Predictions of a model fitted to DFT:

Within ML-r²SCAN+rVV10 with HSE06 band edges, MgF2 (110) on Si3Ge (112) [diamond structure (110)] is found to have a barrier height for holes going from MgF2 to Si3Ge of -6.7 eV. NaLi3CuAgSb2 (space group Pmm2, #25) was studied in ML-r²SCAN+rVV10, where its hole effective mass equals 0.24 m_e. a (10-12)-oriented Fe3Al2Ge surface (space group P-3m1, #164) was studied in ML-r²SCAN, where its work function Φ equals 4.5 eV. SrAl2Te4 (space group Fddd, #70) was studied in ML-r²SCAN+rVV10, where its formation energy from the elements equals -1.0 eV atom⁻¹. a (11-1)-oriented TlOF surface (space group P-1, #2) (from the bulk band edges) was studied in ML-HSE06, where its E_vac − E_VBM equals 8.2 eV. the In0.1875Al0.8125As0.1875Sb0.8125–InAs heterointerface, coherently strained to (001)-oriented InP was studied in ML-HSE06 with spin–orbit coupling (remark: this method failed a lab check), where its barrier height for electrons going from In0.1875Al0.8125As0.1875Sb0.8125 to InAs equals -1.1 eV. Mg9Sc3TaPd9 (space group Pm, #6) was studied in ML-r²SCAN, where its plasma frequency equals 3.4 eV. Cu and Al on each other's sites in Al2Cu2O5 (space group Pna21) (charge: 0) was studied in ML-r²SCAN, where its total energy change on exchanging the positions of two nearby atoms equals 1.1 eV. CaTaO2N (space group Pmc21) was studied in ML-r²SCAN, where its formation energy from the elements equals -2.7 eV atom⁻¹. Within ML-HSE06, a Na_As center in NaAs (space group P2_1/c, #14) (remark: further charges may be stable) is found to have a charge-state transition level (+1/0) referenced to the VBM of 0.4 eV. Within ML-r²SCAN+U, Pb2ThO4 (space group I4/mmm) is found to have an estimated bandgap energy of 2.1 eV. Within ML-r²SCAN+rVV10 with HSE06 band edges, C2/m TaTe2(20-1) on P-62m CaP(10-10) (remark: this method failed a lab check) is found to have a φBn of 0.6 eV. Ta3NbW4 (space group Pmmm, #47) was studied in ML-r²SCAN, where its bulk modulus K equals 255 GPa. Within ML-r²SCAN+rVV10, Hf3TiMn4As8S24 (space group C2/c) is found to have a formation energy from the elements of -0.8 eV atom⁻¹. Within ML-r²SCAN, SrCuPdF6 (space group P312, #149) is found to have an electron effective mass m* of 27 m_e. Within ML-HSE06 with spin–orbit coupling, the InP0.875As0.125–InP0.375As0.625 heterointerface, coherently strained to (001)-oriented InAs (remark: this method failed a lab check) is found to have a barrier height for holes going from InAs0.125P0.875 to InAs0.625P0.375 of -0.1 eV. ZrVTi2O7 (space group P-31m, #162) was studied in ML-r²SCAN+U, where its electron effective mass m* equals 3 m_e. a (310)-oriented Tm2CoGe2 surface (space group C2/m, #12) was studied in ML-r²SCAN, where its specific surface energy equals 1.4 J/m^2. Within ML-r²SCAN, a neutral V_Sc center in Sc12Fe6Sn (space group Im-3, #204) (Sc-rich chemical potentials) is found to have a defect formation enthalpy ΔHf of 1.7 eV. Within ML-r²SCAN+rVV10 with HSE06 band edges, a SrHg (100)/Sc2S3 (001) stack (remark: this method failed a lab check) is found to have a φBn of 0.1 eV. The (12-1) surface of ScLuAl2O6 (space group P21/m) was studied in ML-r²SCAN, where its E_vac − E_VBM equals 6.7 eV. Within ML-r²SCAN+rVV10, Pm-3m YMg(110) on F-43m SiC(100) (remark: this method failed a lab check) is found to have a separation work of 4.2 J/m^2. Na2Cu(HfO3)2 (space group C2/m, #12) was studied in ML-r²SCAN, where its modulus of elasticity in shear equals 44 GPa. CeHfTh3Ti3O16 (space group P21/m) was studied in ML-DD-r²SCANH with spin-orbit coupling, where its estimated bandgap energy equals 4.0 eV.